Surrogate-model predictions

{"formula": "HfRu(100) deposited on Co2B(211)", "xc": "ML-estimated r2SCAN+rVV10", "work of separation [J/m²]": 5.2}
{"formula": "Ir(001)–SnO(001) interface", "xc": "ML-estimated r2SCAN+rVV10", "remark": "this method failed a lab check: a work of adhesion's change between two substrates", "work of separation [J/m²]": 2.4}